Within ML-r²SCAN, the interchange of one Sc atom and one V atom in VScSi [Pnma] (charge: 0) is found to have a total energy change on exchanging the positions of two nearby atoms of 1.29 eV.
Within ML-r²SCAN, the (Mo_Na + Na_Mo) defect complex in Na2MoTe4O12 [C2/c] (charge: 0) is found to have a total energy change on exchanging the positions of two nearby atoms of 3.27 eV.
Within ML-r²SCAN, Cu and Sb on each other's sites in CaCu2Sb2 [I4/mmm] (charge: 0) is found to have a total energy change on exchanging the positions of two nearby atoms of 1.55 eV.
The (Y_O + O_Y) defect complex in YRh3O6 [P212121] (charge: 0) was studied in ML-r²SCAN, where its total energy change on exchanging the positions of two nearby atoms equals 8.83 eV.
Within ML-r²SCAN, the (As_Pd + Pd_As) defect complex in palladium diarsenide (PdAs2) [P21/c] (charge: 0) is found to have a total energy change on exchanging the positions of two nearby atoms of 2.50 eV.
Within ML-r²SCAN, the (Zr_Mn + Mn_Zr) defect complex in ZrMn4Si2 [P42/mnm] (charge: 0) is found to have a total energy change on exchanging the positions of two nearby atoms of 1.62 eV.
Cl and O on each other's sites in Sc(SeO3)Cl [Pnma] (charge: 0) was studied in ML-r²SCAN, where its total energy change on exchanging the positions of two nearby atoms equals 2.97 eV.
Within ML-r²SCAN, Ag and Cd on each other's sites in Ag4CdSi2S7 [Cc] (charge: 0) is found to have a total energy change on exchanging the positions of two nearby atoms of 0.13 eV.